Estimates for ideal, clean interfaces

We ran ML-predicted r²SCAN+rVV10 on Pm-3m Ba3SnO(111) on Pm-3m SrTl(100) and found that its ideal work of separation (W_sep) is 1.36 J m⁻².

When tetragonal CdSnAs2 (110) deposited on monoclinic As2Se3 (010) is calculated with ML-predicted r²SCAN+rVV10, the ideal work of separation (W_sep) is 0.37 J m⁻².

When tetragonal Pt2Si (101) deposited on monoclinic MoTe2 (001) is calculated with ML-predicted r²SCAN+rVV10, the ideal work of separation (W_sep) is 0.9 J m⁻².

When tetragonal FePd (001) deposited on TiO2 (112) [I4_1/amd] is calculated with ML-predicted r²SCAN+rVV10 (remark: this method failed a lab check: work of separation), the ideal work of separation (W_sep) is 1.75 J m⁻².